Neither calculated nor measured, every value below is a machine-learned model's estimate of what the named method would find. Some random noise has been added.

According to surrogate HSE06, the binding energy (positive if they attract) (between neutral defects) for tin on a lattice site complexed with the vanadium interstitial in Si equals 0.6 eV.
As for Ga on the Ge sublattice at an interface site in the IrGe/Ge(110) stack (remark: an idealized interface), the interfacial segregation energy with surrogate r2SCAN comes out at -0.69 eV.
For reference, the surrogate HSE06 interstitial detachment energy (cost of moving the added interstitial far from the cluster, all species neutral) for the S interstitial added to a dopant-vacancy complex of composition Ga4V in diamond-cubic Ge (Fd-3m) is 5.98 eV.
With exchange and correlation described by surrogate r2SCAN, the interfacial work of separation for Bi(0001) on fluorite-structured CoSi2(110) with N at 9.2 atoms per nm² where the two meet (remark: not checked against measurements) is about 0.55 J/m^2.
The table lists the surrogate r2SCAN relaxed work of separation for an interface holding 4.3 atoms/nm² of Cr between NiAl(110) and anti-CdI2-structured Ta2C(01-11) (remark: not checked against measurements) as 2.8 J/m^2.
Based on surrogate HSE06, the binding energy (positive if they attract) (between neutral defects) for Co on B's site next to Pd on B's site in h-BN (P63/mmc) is estimated at 1.0 eV.
